Estimated by a model fitted to DFT

compound & theory & remark & work of separation [J/m^2] \\
\hline
RuS$_{2}$ (100) (Pa-3) on CdSe (110) (F-43m) & ML-predicted r²SCAN+rVV10 & - & 0.5 \\
Ir(001) on LaInO3(001) (orthorhombic perovskite structure) & ML-predicted r²SCAN+rVV10 & this method failed a lab check: a work of adhesion's change between two substrates & 2.2 \\
Mo$_{5}$Ge$_{3}$ (110) (I4/mcm) on Cu$_{3}$VSe$_{4}$ (110) (P-43m) & ML-predicted r²SCAN+rVV10 & this method failed a lab check: work of separation & 1.8 \\
Au (111) (Fm-3m) on MnTe (10-10) (P6$_{3}$/mmc) & ML-predicted r²SCAN+rVV10 & this method failed a lab check: work of separation & 0.9 \\
SrBi$_{2}$Ta$_{2}$O$_{9}$ (100) (Cmc2$_{1}$) on BaWO$_{4}$ (001) (I4$_{1}$/a) & ML-predicted r²SCAN+rVV10 & - & 1 \\
Re (0001) (P6$_{3}$/mmc) on Ba$_{2}$ZrO$_{4}$ (110) (I4/mmm) & ML-predicted r²SCAN+rVV10 & this method failed a lab check: work of separation & 1.4 \\
MoP (10-11) (P-6m2) on CaSO$_{4}$ (100) (Cmcm) & ML-predicted r²SCAN+rVV10 & this method failed a lab check: work of separation & 0.7 \\
TmAu (111) (Pm-3m) on ScS (100) (Fm-3m) & ML-predicted r²SCAN+rVV10 & - & 1.3 \\
Ag (100) (Fm-3m) on HfW$_{2}$ (111) (Fd-3m) & ML-predicted r²SCAN+rVV10 & - & 3.2 \\
Nb$_{3}$S$_{4}$ (11-20) (P6$_{3}$/m) on Ca$_{2}$SnO$_{4}$ (010) (Pbam) & ML-predicted r²SCAN+rVV10 & this method failed a lab check: work of separation & 1.3 \\
I41/amd MoB(001) on Pm-3n Mo3Ga(100) & ML-predicted r²SCAN+rVV10 & - & 4.7 \\
Ni$_{3}$Si (100) (Pm-3m) on NaCl (100) (Fm-3m) & ML-predicted r²SCAN+rVV10 & this method failed a lab check: work of separation & 0.7 \\